Estimated by a model fitted to DFT

Q: What does estimated HSE06 hybrid DFT give for Li on Ce's site next to Y on Ce's site in ceria (CeO2) in Fm-3m (remark: shallow levels aren't counted)?
A: The transition level ε(−4/−2) measured from the VBM is 1.73 eV.